At the ML-r2SCAN level, Mg6Ga11Pd8 [Fmmm, no. 69] shows a predicted band gap of 0.0 eV.

According to ML-r2SCAN, WZn [Pm-3m, no. 221] has a predicted band gap of 0.0 eV.